Values estimated by a neural network (not simulated directly)

crystal, space group, theory, hole density of states mass [m_e]
CHFrN2, P212121, ML-r²SCAN+rVV10, 7.5
KAuF6, R-3m, ML-r2SCAN, 7.5
ScMg2SbO6, "Cmce, #64", ML-r2SCAN, 4.6
PuBiCs2O6, "Fm-3m, #225", ML-r²SCAN+U, 2.37
W2Hf2Ba5O15, "P1, #1", ML-r2SCAN, 6.9
Tl3OI, "P6_3/mmc, #194", ML-r²SCAN+rVV10, 0.80
Ge10H13IOS, P-1, ML-r²SCAN+rVV10, 2.96
AlOsFeNb, "P-43m, #215", ML-r2SCAN, 1.41
ordered Y2MgZn0.25Cd0.75Se5, "Immm, #71", ML-r²SCAN+rVV10, 1.72
InFeCu2Se4, "I-42m, #121", ML-r2SCAN, 1.58
InSr2NaP3, "C2/m, #12", ML-r2SCAN, 1.42
HgCaO2, "P-42m, #111", ML-r²SCAN+rVV10, 5.9
K3Au3Sb2, R-3m, ML-r2SCAN, 1.70
SnGeTe2, R-3m, ML-r²SCAN+rVV10, 0.200
Ir2Zn3Gd3S2F17, "P-1, #2", ML-r²SCAN+rVV10, 8.1
InTl2Fr3Cl6, "C2/m, #12", ML-r²SCAN+rVV10, 5.8
GaTlCl6, C2/m, ML-r²SCAN+rVV10, 5.9
YCoTlCl6, "C2, #5", ML-r²SCAN+U+rVV10, 3.08
Rb2NaVBr6, Imm2, ML-r²SCAN+U+rVV10, 5.0
MgAl2GeO6, C2/c, ML-r2SCAN, 5.2
Fe4Sc4Cs4As3P9O44, "P2/c, #13", ML-r²SCAN+U, 11.2
CrAg3O4F, "P4/nmm, #129", ML-r2SCAN, 2.58
CdI6, "P-1, #2", ML-r²SCAN+rVV10, 3.26
RuBiO4, "C2/c, #15", ML-r²SCAN+rVV10, 3.31